Approximate values from a learned model (not first-principles results):

Calculations on a native Si interstitial in Si2CN4 (space group R3m) with ML-hybrid DFT (HSE06) (remark: further charges may be stable) yield a transition level above valence band (+1/0) of 2.92 eV. With ML-DD-RSH-CAM, we obtain for Sb on Te's site in SrTe (space group Fm-3m) (remark: further charges may be stable) a transition level above valence band (+1/0) of 0.40 eV.